# A fitted model's guesses for possibly hypothetical materials (not calculations)

We ran ML-r2SCAN on Ga4Ge3O12 (space group C2/m) (temperature: 300) and found that its lattice contribution to the thermal conductivity at 300 K (directional average, single isotope per element, r2SCAN + BTE) is 15.3 W/(m K).
We ran ML-r2SCAN+rVV10 on ordered CaHf0.5Zr0.5Bi2Te3S3 (space group P-3m1) (temp. 300 K) and found that its phonon thermal conductivity of the isotopically pure crystal is 2.42 W/(m K).
We ran ML-r2SCAN on Ca3HgSe4 (space group Pmn21) (temperature: 300) and found that its lattice contribution to the thermal conductivity at 300 K (directional average, single isotope per element, r2SCAN + BTE) is 1.15 W/(m K).
When Ca3Sc4O9 (space group Amm2) (temp. 300 K) is calculated with ML-r2SCAN, the phonon thermal conductivity of the isotopically pure crystal is 4.0 W/(m K).
When CsLiTe (space group P4/nmm) is calculated with ML-r2SCAN+rVV10, the lattice contribution to the thermal conductivity at 300 K (directional average, single isotope per element, r2SCAN + BTE) is 1.68 W/(m K).
We ran ML-r2SCAN on SbB2CO6 (space group R3) (temperature: 300) and found that its lattice contribution to the thermal conductivity at 300 K (directional average, single isotope per element, r2SCAN + BTE) is 2.65 W/(m K).
When LaCu2InO5 (space group Pna21) (temp. 300 K) is calculated with ML-r2SCAN, the phonon thermal conductivity of the isotopically pure crystal is 3.9 W/(m K).
We ran ML-r2SCAN+rVV10 on ordered MgSe0.75S0.25 (space group R3m) and found that its lattice contribution to the thermal conductivity at 300 K (directional average, single isotope per element, r2SCAN + BTE) is 17.6 W/(m K).
We ran ML-r2SCAN on ordered Ba1.5Ca1.5Gd3AlO9 (space group Pnma) (temp. 300 K) and found that its phonon thermal conductivity of the isotopically pure crystal is 2.02 W/(m K).
When CsNb3O8 (space group P21/c) is calculated with ML-r2SCAN, the lattice contribution to the thermal conductivity at 300 K (directional average, single isotope per element, r2SCAN + BTE) is 1.57 W/(m K).
When NaGaTe2 (space group Pna21) is calculated with ML-r2SCAN, the lattice contribution to the thermal conductivity at 300 K (directional average, single isotope per element, r2SCAN + BTE) is 0.88 W/(m K).
We ran ML-r2SCAN on HfOTe (space group P213) and found that its lattice contribution to the thermal conductivity at 300 K (directional average, single isotope per element, r2SCAN + BTE) is 6.7 W/(m K).
When GePbSe3 (space group C2) (temperature: 300) is calculated with ML-r2SCAN+rVV10, the lattice contribution to the thermal conductivity at 300 K (directional average, single isotope per element, r2SCAN + BTE) is 0.51 W/(m K).
When Na12Mn2Mo3Se3S8O3 (space group P-1) is calculated with ML-r2SCAN+rVV10, the lattice contribution to the thermal conductivity at 300 K (directional average, single isotope per element, r2SCAN + BTE) is 1.21 W/(m K).
We ran ML-r2SCAN on Ba4PtTi2O10 (space group Cmce) (temp. 300 K) and found that its phonon thermal conductivity of the isotopically pure crystal is 1.84 W/(m K).
When Rb2KTlF6 (space group C2/m) (temp. 300 K) is calculated with ML-r2SCAN, the phonon thermal conductivity of the isotopically pure crystal is 0.61 W/(m K).
We ran ML-r2SCAN on HfF4 (hafnium tetrafluoride) (space group Fdd2) (temp. 300 K) and found that its phonon thermal conductivity of the isotopically pure crystal is 2.94 W/(m K).
We ran ML-r2SCAN+rVV10 on LiCuCl4 (space group C2/c) and found that its lattice contribution to the thermal conductivity at 300 K (directional average, single isotope per element, r2SCAN + BTE) is 1.48 W/(m K).
When Al2OSe2 (space group R-3m) is calculated with ML-r2SCAN, the lattice contribution to the thermal conductivity at 300 K (directional average, single isotope per element, r2SCAN + BTE) is 14.3 W/(m K).
When ordered GaSb0.5P0.5 (space group P-4m2) (temp. 300 K) is calculated with ML-r2SCAN+rVV10, the phonon thermal conductivity of the isotopically pure crystal is 29.3 W/(m K).
When Ba2SO5 (space group C2) (temp. 300 K) is calculated with ML-r2SCAN, the phonon thermal conductivity of the isotopically pure crystal is 1.07 W/(m K).
When ordered Zn0.75Hg0.25O (space group Pmn21) is calculated with ML-r2SCAN+rVV10, the lattice contribution to the thermal conductivity at 300 K (directional average, single isotope per element, r2SCAN + BTE) is 4.5 W/(m K).
We ran ML-r2SCAN on AlSnTaO6 (space group P312) (temperature: 300) and found that its lattice contribution to the thermal conductivity at 300 K (directional average, single isotope per element, r2SCAN + BTE) is 14.8 W/(m K).
When Cs3KRe4Se10 (space group R3) (temperature: 300) is calculated with ML-r2SCAN+rVV10, the lattice contribution to the thermal conductivity at 300 K (directional average, single isotope per element, r2SCAN + BTE) is 0.36 W/(m K).